Surrogate-model predictions

| Formula | Space group | System | Functional | Result |
|---|---|---|---|---|
| ordered Hf$_{0.5}$Zr$_{0.5}$O$_2$ | #7 | C replacing Zr complexed with an interstitial Mn atom, alloy in an ordered configuration | estimated HSE | association energy (energy cost of separating the pair) for C$_{Zr}$[3-] + Mn$_{i}$[-] -> (C$_{Zr}$-Mn$_{i}$)[4-] 2.43 eV |
| Si | - | La at a substitutional site complexed with Pt at a substitutional site | ML-predicted HSE | association energy (energy cost of separating the pair) for Fermi energy at the conduction band edge 0.81 eV |
| α-quartz SiO$_2$ | - | C replacing O complexed with Fe replacing Si | ML-estimated HSE | association energy (energy cost of separating the pair) for C$_{O}$[2-] + Fe$_{Si}$[-] -> (C$_{O}$-Fe$_{Si}$)[3-] -1.35 eV |
| 2H-MoS2 | P63/mmc | Br on S's site next to a vacancy of Mo | estimated HSE | association energy (energy cost of separating the pair) for Fermi energy at mid-gap 1.51 eV |
| wurtzite GaN | P63mc | As on N's site next to Lu on Ga's site | ML-estimated HSE | association energy (energy cost of separating the pair) for Fermi energy at mid-gap -0.36 eV |
| theta-Al$_2$O$_3$ | #12 | Re replacing Al complexed with Zn replacing Al | surrogate HSE | association energy (energy cost of separating the pair) for Re$_{Al}$[0] + Zn$_{Al}$[-] -> (Re$_{Al}$-Zn$_{Al}$)[-] 0.14 eV |
| polar orthorhombic HfO$_2$ | #29 | F replacing O complexed with an interstitial Cu atom | ML-estimated HSE | association energy (energy cost of separating the pair) for F$_{O}$[+] + Cu$_{i}$[+] -> (F$_{O}$-Cu$_{i}$)[2+] -0.06 eV |
| InGaZnO$_4$ | #10 | N replacing O complexed with a Zn-on-Ga antisite, alloy in an ordered configuration | ML-predicted HSE | association energy (energy cost of separating the pair) for N$_{O}$[4+] + Zn$_{Ga}$[-] -> (N$_{O}$-Zn$_{Ga}$)[3+] 2.24 eV |
| zinc blende Si$_{0.5}$Ge$_{0.5}$ | - | B replacing Ge complexed with Zn replacing Ge, alloy in an ordered configuration | ML-HSE | association energy (energy cost of separating the pair) for neutral pair from neutral constituents -0.54 eV |
| anatase TiO2 | I41/amd | P on Ti's site next to S on O's site | estimated HSE | association energy (energy cost of separating the pair) for P$_{Ti}$[+] + S$_{O}$[2+] -> (P$_{Ti}$-S$_{O}$)[3+] 0.9 eV |
| CdTe | - | B replacing Cd complexed with F replacing Te | estimated HSE | association energy (energy cost of separating the pair) for neutral pair from neutral constituents 0.75 eV |
| cubic In$_2$O$_3$ | - | Mo replacing In complexed with an interstitial Li atom | ML-HSE | association energy (energy cost of separating the pair) for Fermi level at the host's own trapped hole's level -0.97 eV |